BaSr2CaTe4 (P2/m); ML-r2SCAN+rVV10 shifted to the HSE06 gap; optical birefringence (λ → ∞) 0.005
NaBaPoBr (P4/nmm); ML-r2SCAN+rVV10 shifted to the HSE06 gap; optical birefringence (λ → ∞) 0.03
YSc6Co3At2H16 (Cm); ML-r2SCAN shifted to the HSE06 gap; optical birefringence (λ → ∞) 0.14
C30Cl32N2 (P-1); ML-r2SCAN+rVV10 shifted to the HSE06 gap; optical birefringence (λ → ∞) 0.3
B30H44P2PtS2 (P-1); ML-r2SCAN+rVV10 shifted to the HSE06 gap; optical birefringence (λ → ∞) 0.16
Rb2SrCeTe4 (P2/m); ML-r2SCAN+rVV10 shifted to the HSE06 gap; optical birefringence (λ → ∞) 0.3
NaCuIn2Te4 (I-4); ML-r2SCAN shifted to the HSE06 gap; optical birefringence (λ → ∞) 0.04
Fe3Co7O13Br (R3c); ML-r2SCAN+U shifted to the HSE06 gap; optical birefringence (λ → ∞) 0.024
Lu4N2S3 (Pnnm); ML-r2SCAN shifted to the HSE06 gap; optical birefringence (λ → ∞) 0.05
Na2Cu2TeO6 (C2/m); ML-r2SCAN shifted to the HSE06 gap; optical birefringence (λ → ∞) 0.26
Ra3SrLi2O9 (P-3m1); ML-r2SCAN shifted to the HSE06 gap; optical birefringence (λ → ∞) 0.08
SrMn3Fe3O11 (Cmcm); ML-r2SCAN+U shifted to the HSE06 gap; optical birefringence (λ → ∞) 0.09
Na2NiF6 (I4/mmm); ML-r2SCAN+U shifted to the HSE06 gap; optical birefringence (λ → ∞) 0.03
C14F21BrO (P21); ML-r2SCAN+rVV10 shifted to the HSE06 gap; optical birefringence (λ → ∞) 0.10
CsKNaH3 (P21/m); ML-r2SCAN shifted to the HSE06 gap; optical birefringence (λ → ∞) 0.011
MgCr2NiO8 (Pnma); ML-r2SCAN shifted to the HSE06 gap; optical birefringence (λ → ∞) 0.06
TlUTaO6 (Imma); ML-r2SCAN shifted to the HSE06 gap with spin–orbit coupling; optical birefringence (λ → ∞) 0.021
CuMg2InSe4 (I-4); ML-r2SCAN+rVV10 shifted to the HSE06 gap; optical birefringence (λ → ∞) 0.025
TlFe3O6(TeO3)2 (P63); ML-r2SCAN+rVV10 shifted to the HSE06 gap; optical birefringence (λ → ∞) 0.05
Sc2BaMoO6 (P-1); ML-r2SCAN+U shifted to the HSE06 gap; optical birefringence (λ → ∞) 0.09
C14H8NiF4N4O4 (P-1); ML-r2SCAN+rVV10 shifted to the HSE06 gap; optical birefringence (λ → ∞) 0.4
Li5GaBr3F5 (P212121); ML-r2SCAN shifted to the HSE06 gap; optical birefringence (λ → ∞) 0.024
K3Li3Pu3Ti2S13 (P3m1); ML-r2SCAN shifted to the HSE06 gap; optical birefringence (λ → ∞) 0.4
CaCo3O(PO4)3 (P21/m); ML-r2SCAN+U shifted to the HSE06 gap; optical birefringence (λ → ∞) 0.14